Crystal & Method & Remark & E_c − E_F at the interface [eV] \\
\hline
fcc Rh(111) on a tetragonal Na2HgO2(001) substrate & ML-r2SCAN+rVV10 with HSE06 band edges & this method failed a lab check & 1.8 \\